Machine-learning estimates for real and hypothetical materials (not simulated directly).

| Compound | Symmetry | Method | Shear modulus [GPa] |
|---|---|---|---|
| KSbAs | I-4 | ML-r2SCAN+rVV10 | 7.3 |
| Y₃TiNi₁₂Sn₅Rh₃ | F4̄3m | ML-PBEsol | 46.6 |
| Ba3CaIr2O9 | P-3m1 | ML-r2SCAN | 78 |
| In₁₅SnO₂₄ | C2 | ML-r2SCAN | 63 |
| La₂ZrIr₄Si₃ | P4̄m2 | ML-r2SCAN | 64 |
| Y4TlInNi6Ge6 | R-3m | ML-r2SCAN | 45.9 |
| Ti₃VN₄ | Cmmm | ML-r2SCAN | 197 |
| La3In3Fe2Cu2Ni | P4mm | ML-r2SCAN | 27.4 |
| Hf3Ni2RhSc3 | P-62m | ML-r2SCAN | 26.7 |
| ScTiIn | Cmcm | ML-r2SCAN | 44.6 |
| C₁₆H₁₂N₈S₂ | P1̄ | ML-r2SCAN+rVV10 | 5.4 |
| Hf2IrAl3 | R-3m | ML-r2SCAN | 106 |
| K₆CdPb₈ | Pa3̄ | ML-r2SCAN+rVV10 | 7.3 |
| CsScSe3 | P-1 | ML-r2SCAN+rVV10 | 10.8 |
| Sr4RhCuZn2 | P-6m2 | ML-r2SCAN+rVV10 | 8.9 |
| BaSrRu₃O₈ | C2/m | ML-r2SCAN+rVV10 | 41.5 |